Estimated by a model fitted to DFT

surrogate HSE06 predicts that C on O's site next to Fe on Al's site in θ-Al2O3 (space group C2/m) (remark: shallow levels aren't counted) has a depth of the +2/+1 level below the CBM of 4.33 eV. surrogate HSE06 gives a nearest-neighbor pair of an extra, interstitial Na atom and a C atom at an interstitial site in low quartz (SiO2) a binding energy (attraction positive) for C_i(-2) + Na_i(+1) → C_i–Na_i(-1) of 3.43 eV. ML-predicted HSE06 predicts that substitutional Sc on the Hf site directly beside an interstitial N atom in monoclinic HfO2 (space group P21/c) has a binding energy (positive if they attract) (Sc_Hf(-1) + N_i(+2) → Sc_Hf–N_i(+1)) of 0.93 eV. ML-HSE06 gives a complex of substitutional beryllium on the indium sublattice and hafnium in place of one indium atom in bixbyite In2O3 a complex binding energy with E_F at the conduction band's bottom of 0.52 eV. surrogate r2SCAN gives the +2 state of the Si interstitial in crystalline InGaZnO4, with Ga and Zn ordered in rows a diffusion barrier of 1.28 eV. ML-predicted HSE06 gives migration of interstitial hydrogen in LiTaO3 (space group R3c) (rhombohedral, charge -1) an activation energy for migration of 0.74 eV. ML-predicted HSE06 predicts that an interstitial F atom as a nearest neighbour of Lu on the Ga sublattice in β-Ga2O3 (remark: shallow levels aren't counted) has a position of the 0/-1 level above the VBM of 1.28 eV. surrogate r2SCAN predicts that interstitially diffusing Sn with charge +2 in orthorhombic YF3 has a rate-limiting migration barrier of 1.45 eV. surrogate HSE06 gives the Be interstitial with the Cl_i defect as its nearest neighbour in 4H-SiC (space group P63mc) a complex binding energy with E_F at the conduction band's bottom of 0.89 eV. ML-HSE06 gives the nearest-neighbour configuration of Na on the Al sublattice and one Nb atom in place of a host Al atom in wurtzite AlN (space group P63mc) (remark: shallow levels aren't counted) a E(-1/-2) − E_VBM of 4.92 eV. ML-predicted HSE06 predicts that Na occupying one B site in the first coordination shell of the Be_i defect in c-BN (remark: shallow levels aren't counted) has a 0/-1 thermodynamic level (from VBM) of 5.48 eV. ML-predicted HSE06 gives the Be_In-Na_i pair in zinc-blende InP a binding energy (positive if they attract) (Fermi level at mid-gap) of 0.39 eV.